None of the values below was calculated or measured; each is a machine-learned estimate of what the named method would yield. Some random noise has been added.

[ML-r²SCAN+rVV10] The relaxed film-substrate work of separation for Co(0001) on Al-terminated Ti₂AlN(0001) with an amount of Ti equivalent to 0.15 ML trapped beneath the film (remark: this method has passed no lab check, and failed one on pairs that react) is 3.1 J m⁻².
[ML-r2SCAN] The interfacial work of separation (both surfaces relaxed, impurity retained by the one that binds it more strongly) for Nb₂C(01-11) coated with CuAu(101), with 7.5e14 atoms/cm² of F at the boundary (remark: not checked against measurements) is 0.3 J m⁻².
Estimated relaxed interfacial work of separation for the AgMg(110)/LaScO₃(100) stack with 7.7 atoms/nm² of Cl between the layers (remark: not checked against measurements) (ML-r2SCAN): 0.6 J m⁻².
The table lists the ML-r²SCAN+rVV10 relaxed adhesion energy (work per area to split the interface, minimized over which surface keeps the impurity) for Al(111) in contact with HfSi₂(111) across an interface containing an amount of O equivalent to 0.62 ML (remark: this method has passed no lab check, and failed one on pairs that react) as 1.5 J m⁻².
We report the ML-r²SCAN+rVV10 work of separation (relaxed separated slabs minus the joined interface, per unit area, with the impurity on its preferred side) for the Tl(0001)-on-B-terminated W₂B(001) interface carrying 3.2 Si atoms per square nanometre (remark: this method has passed no lab check, and failed one on pairs that react) as 1.4 J m⁻².
Modelling In(101) on YAlO₃(100) with 9.6e14 atoms/cm² of Al where the two meet (remark: not checked against measurements) with ML-r2SCAN, one finds that the work of separation (relaxed separated slabs minus the joined interface, per unit area, with the impurity on its preferred side) is 0.9 J m⁻².
System: the RuAl(110)/bixbyite-structured In₂O₃(110) boundary decorated with 11.0 atoms/nm² of Cr (remark: not checked against measurements); functional: ML-r2SCAN; relaxed work of separation: 3.0 J m⁻².
Based on ML-r2SCAN, the work of separation after relaxation for Nb(110) on Mo₂C(111) with Cl at 1/2 monolayer coverage trapped beneath the film (remark: not checked against measurements) is estimated at 0.4 J m⁻².
For Ni(111) deposited over H at a coverage of 0.40 ML on polar orthorhombic hafnia-structured ZrO₂(100) (remark: not checked against measurements), we find the ML-r2SCAN impurity-modified work of separation to be 0.8 J m⁻².
We consider Na(110)/Sc₂O₃(110) with 11.0 atoms of F per square nanometre between film and substrate (remark: this method failed a lab check: a work of adhesion's change between two substrates), for which the ML-r²SCAN+rVV10 relaxed film-substrate work of separation is 0.9 J m⁻².
The work of separation obtained with ML-r2SCAN for Rh(001)/bixbyite-structured In₂O₃(110) with 0.53 ML of S between film and substrate (remark: not checked against measurements) is 0.11 J m⁻².
Q: What is the ML-r2SCAN work of separation for MgAl₂O₄(001) coated with V(110), with S impurities at 6.9e14 cm⁻² at the boundary (remark: not checked against measurements)? A: 0.1 J m⁻².
Property: relaxed interfacial work of separation; system: Pb(111) on HfGeO₄(112) with O at an areal density of 8.5 nm^-2 trapped beneath the film (remark: not checked against measurements); ML-r2SCAN value: about 0.70 J m⁻².
With ML-r2SCAN, the work of adhesion (energy per area to part the interface into relaxed surfaces, leaving the impurity where the energy is lower) for an overlayer of RuAl(110) on Sr-terminated SrZrO₃(101) with H at an areal density of 13.4 nm^-2 at the buried interface (remark: not checked against measurements) is 0.63 J m⁻².
The table lists the ML-r²SCAN+rVV10 work of adhesion (energy per area to part the interface into relaxed surfaces, leaving the impurity where the energy is lower) for W₂C(111) covered first with a sheet density of 2.7e14 B atoms per cm² and then with RuAl(110) (remark: this method has passed no lab check, and failed one on pairs that react) as about 3.8 J m⁻².
In the ML-r²SCAN+rVV10 description of Pd(001) on W₂C(111) with H at 1/3 monolayer coverage where the two meet (remark: this method has passed no lab check, and failed one on pairs that react), the work of separation after relaxation is 3.51 J m⁻².
For a film of Nb(110) on Ti-terminated Ti₅Si₃(0001) with H impurities at 5.6e14 cm⁻² at the interface (remark: not checked against measurements), the film-substrate work of separation (including relaxation, with the impurity remaining on the surface where it is more stable) at the ML-r2SCAN level of theory is 2.8 J m⁻².
